Estimated by a model fitted to DFT

wurtzite GaN, I occupying one N site adjacent to Mg on the Ga sublattice / surrogate HSE06 / pair binding energy for a Fermi level at mid-gap 1.44 eV
4H-SiC, single B atom replacing C directly beside Al at a site normally held by C / surrogate HSE06 / binding energy (positive if they attract) (Al_C(0) + B_C(-1) → Al_C–B_C(-1)) 0.45 eV
cubic diamond (C), Be replacing a C atom next to a Be atom occupying a C site / ML-estimated HSE06 (remark: shallow levels aren't counted) / -2/-3 thermodynamic level (from VBM) 4.95 eV
zinc-blende InP, complex of Ag on the In site and Y on the In site / estimated HSE06 (remark: shallow levels aren't counted) / (-1/-2) level measured from the valence band maximum 0.59 eV
monoclinic HfO2, vacancy-mediated As_O (V_O partner) carrying total charge +1 / estimated r2SCAN / long-range migration barrier 2.83 eV
rock-salt MgO, Ga atom occupying a Mg site paired with substitutional P on the Mg sublattice / surrogate HSE06 / charge-neutral pair binding energy 1.68 eV
alpha-Al2O3, nearest-neighbor pair of interstitial Ni and a N atom occupying an O site / estimated HSE06 / complex binding energy for total charge +5 -1.61 eV
rutile TiO2 [P42/mnm], interstitial potassium paired with a Ni_i interstitial / ML-estimated HSE06 (remark: shallow levels aren't counted) / location of ε(+3/+2) above the valence band edge 1.82 eV
cubic Sc2O3, Mg substituting for Sc directly beside C at an interstitial site / ML-estimated HSE06 (remark: shallow levels aren't counted) / position of the -1/-3 level above the VBM 4.41 eV
diamond-cubic Ge [Fd-3m], nearest-neighbor pair of an extra, interstitial Be atom and Al substituting for Ge / ML-HSE06 (remark: shallow levels aren't counted) / ε(+1/-1) above the valence band maximum 0.66 eV
BAs [F-43m], Ge_B with a neighbouring V_B in charge state -1, zinc-blende / surrogate r2SCAN / rate-limiting migration barrier 3.58 eV
zinc-blende GaSb [F-43m], Cd on the Ga site paired with a Sc atom occupying a Ga site / surrogate HSE06 / binding energy with pair and constituents neutral 0.03 eV
bulk 2H-WS2, In_W substitutional defect next to the Mo-on-W substitution / estimated HSE06 / neutral-state association energy -0.15 eV
crystalline InGaZnO4, with Ga and Zn ordered in rows, interstitial Fe [+1] / ML-r2SCAN / migration barrier 0.43 eV
cuprite Cu2O, interstitial Ge atoms, q = +4 / ML-predicted HSE06 / migration barrier 0.94 eV
In2O3 [Ia-3], mobile interstitial Co [+1], bixbyite / ML-estimated r2SCAN / diffusion barrier 1.06 eV